# Approximate values from a learned model for real and hypothetical materials

ML-RPBE predicts that a (111)-oriented Ir₂W₃O₁₂ surface [Cmm2] has an adsorption energy of CO calculated with the RPBE functional of -2.44 eV.